Machine-learning estimates (not simulated directly).

ML-r²SCAN run on K2HfSeS2 in C2/m finished: density = 4.0 g/cm³
ML-r²SCAN run on Zr3NpZnWN8 in P6_3/mmc finished: density = 8.2 g/cm³
ML-r2SCAN+U run on NaCuPtO4 in C2/m finished: density = 6.8 g/cm³
ML-HSE06 run on Ca2AgSbSe in P6_3/mmc finished: density = 4.8 g/cm³
ML-HSEsol run on GaSI7 in Pc finished: density = 4.3 g/cm³
ML-r²SCAN run on Ca10Ga4NiAu3 in P1 finished: density = 4.6 g/cm³
ML-r²SCAN run on Zr2AuB2 in Cmmm finished: density = 9 g/cm³
ML-HSEsol run on KRe3Cu4In8Te16 in I-4 finished: density = 6.5 g/cm³
ML-r2SCAN+rVV10 run on SrAu4Te4 in P-3m1 finished: density = 8.9 g/cm³
ML-r²SCAN run on Ho2Mn3NbGeW3 in P6/mmm finished: density = 12 g/cm³
ML-r²SCAN run on Hg3OBr4 in P2_13 finished: density = 6.7 g/cm³
ML-r²SCAN run on ordered Mg2.5Zn2.5As2O10 in R-3 finished: density = 4.8 g/cm³